Properties predicted by machine learning for materials that may not exist (not first-principles results):

At the ML-r2SCAN level, Ru2SrTa10 (100) (Cmcm) shows a surface energy of 1.74 J/m2. According to ML-r2SCAN, the (015) surface of Ba6Ni2In (Immm) has a surface energy of 0.37 J/m2. According to ML-r2SCAN+rVV10, the (112) surface of HfY2O (Pnna) has a surface energy of 1.44 J/m2. According to ML-r2SCAN, Ga3La5 (010) (C2/m) has a surface energy of 0.87 J/m2. At the ML-r2SCAN+rVV10 level, F4RbSc (001) (Pmmn) shows a surface energy of 0.32 J/m2. According to ML-r2SCAN, AgNiSe2 (0001) (R-3m) has a surface energy of 0.51 J/m2. At the ML-PBEsol level, Mg3Pd (221) (Pm-3m) shows a surface energy of 1.03 J/m2. At the ML-r2SCAN level, As12Cu6Pb4SSi6 (100) (C2/m) shows a surface energy of 0.45 J/m2. According to ML-r2SCAN, Fe14GeV (20-25) (R-3m) has a surface energy of 2.45 J/m2. At the ML-r2SCAN level, BaBi2Gd2 (001) (C2/m) shows a surface energy of 0.58 J/m2. According to ML-r2SCAN, the (010) surface of Si2MoO6 (Pnnm) has a surface energy of 0.89 J/m2. At the ML-r2SCAN level, CaGd3N8Sc4 (110) (I4/mmm) shows a surface energy of 1.04 J/m2.